compound; functional; remark; n-type SBH [eV]
TaS2–c-BN (110) interface; ML-r²SCAN with HSE06 band edges; this method failed a lab check; 3.38
PdGa5–GaN (10-10) interface; ML-r²SCAN with HSE06 band edges; this method failed a lab check; 1.08
YPd3–ZnO (10-10) interface; ML-r²SCAN with HSE06 band edges; this method failed a lab check; -0.24
Ti3Pd5–AlGaN2 (000-1) interface; ML-r²SCAN with HSE06 band edges; this method failed a lab check; 1.80
VB2–GaAs (110) interface; ML-r²SCAN with HSE06 band edges; this method failed a lab check; 0.46
Y3Ge5–AlGaN2 (0001) interface; ML-r²SCAN with HSE06 band edges; this method failed a lab check; 1.69
TaB on GaN(0001); ML-r²SCAN with HSE06 band edges; this method failed a lab check; 0.95
Ta2Ni–β-Ga2O3 (010) interface; ML-r²SCAN with HSE06 band edges; this method failed a lab check; 0.20
Nb3Te on Ge(001); ML-r²SCAN with HSE06 band edges; this method failed a lab check; 0.57
ScSn2–Si (100) interface; ML-r²SCAN with HSE06 band edges; this method failed a lab check; 0.08
ScGa2 on AlN(0001); ML-r²SCAN with HSE06 band edges; this method failed a lab check; 2.57
PtSb–β-Ga2O3 (001) interface; ML-r²SCAN with HSE06 band edges; this method failed a lab check; 1.20